compound  space group  case  method  remark  result
In2SbSe  P2/m, No. 10  Sb_In–In_Sb double antisite, charge: 0  ML-r²SCAN  -  ΔE for site exchange of a nearby atom pair 0.99 eV
a-Si0.51B0.24Mg0.2Al0.05O1.204N0.301  -  -  ML-r2SCAN+rVV10  a learned potential made the glass  per-atom formation energy -2.47 eV per atom